All results below come from a machine-learned surrogate that estimates what the named method would give; none is a calculation or measurement. Some random noise has been added.

Here the E_bind (neutral pair from neutral constituents, energy cost of separating the pair) for N on S's site next to interstitial F in 2H-MoS2 (P63/mmc) is given by ML-estimated DFT-HSE06 as 1.33 eV.
System: the Be–Pd complex (Be_Zn–Pd_Zn) in cubic ZnS; functional: ML-estimated DFT-HSE06; binding energy (positive if they attract) (between neutral defects): about 1.1 eV.
Based on ML-estimated DFT-HSE06, the binding energy (positive if they attract) (between neutral defects) for the F_{O}–Zrᵢ pair in alpha-Al₂O₃ is estimated at -0.91 eV.
Within the ML-estimated DFT-HSE06 approximation, the binding energy (positive if they attract) (between neutral defects) for a substitutional silicon impurity at the tin site neighboring a substitutional platinum impurity at the tin site in α-tin(II) oxide (P4/nmm) takes the value 1.7 eV.
If ML-estimated DFT-HSE06 is used for Au at an interstitial site adjacent to a Sn-on-Si substitution in β-trisilicon tetranitride, the resulting complex binding energy for neutral defects (positive = bound) is about 0.2 eV.
The predicted binding energy of the complex (neutral defects, isolated defects minus complex) for the vacancy–P complex (V_Mo–P_S) in 2H-molybdenum disulfide (P6_3/mmc, #194), using ML-estimated DFT-HSE06, is about 1.4 eV.
With the ML-estimated DFT-HSE06 functional, the Eb for neutral pair from neutral constituents (positive means attraction) for a complex of a Ti dopant on a Cd site and an As dopant on a Te site (Ti_Cd–As_Te) in zinc blende cadmium telluride works out to 2.0 eV.
Based on ML-estimated DFT-HSE06, the binding energy (positive if they attract) (between neutral defects) for a C vacancy paired with Hf at an interstitial site (V_C–Hf_i) in 3C-SiC (F-43m, no. 216) is estimated at about 4.1 eV.
For the scandium interstitial neighboring silicon replacing oxygen (Sc_i–Si_O) in rutile germanium dioxide (P42/mnm), we find the ML-estimated DFT-HSE06 binding energy of the complex (positive if bound) for neutral defects to be 0.58 eV.
If ML-estimated DFT-HSE06 is used for O at an interstitial site paired with Na at an interstitial site in β-N4Si3, the resulting binding energy (positive if they attract) (between neutral defects) is 3.4 eV.
The pairing energy (energy released on pairing) for neutral pair from neutral constituents obtained with ML-estimated DFT-HSE06 for La on Zn's site next to Pt on Zn's site in ZnTe (F-43m) is about 1.23 eV.
